ML-r2SCAN+U gives monoclinic Fe2InO15Sc3W3 (C2/m) a CBM effective mass of 3 m0.

ML-r²SCAN predicts that orthorhombic Ba2CaCr3Mg6N12 (Pmn21) has a CBM effective mass of 4 m0.